ML estimates for real and hypothetical materials (not calculations).

We ran ML-DFT-r2SCAN on YCu2 on 4H-SiC(0001) and found that its interface energy per unit area is 1.21 J/m^2.

We ran ML-r²SCAN with HSE06's shift on amorphous Si58La29Mg13 oxynitride with 26% N (remark: a learned potential made the glass; this method failed a lab check) and found that its predicted E_Tauc is 4.87 eV.

We ran ML-DFT-r2SCAN on YC2 deposited on AlGaSb2 (110) and found that its interface energy per unit area is -0.03 J/m^2.

We ran an ML model of the study of adsorption in HSE06+D4 (starting from r²SCAN's structures) on the (10-14) surface of PdWC2 (R-3m) and found that its S adsorption energy (HSE06+D4) is -1.38 eV.